According to ML-r2SCAN+rVV10 with HSE06 band edges, layered hexagonal MgMoN2 (10-12) on a tetragonal Cu2CdSnS4 (103) substrate, coincidence cell 3 has a valence band lineup (film measured from the substrate) of 0.52 eV.
According to ML-r2SCAN, the BeTe (001)–YSi interface has an areal energy density of the interface of -0.27 J m⁻².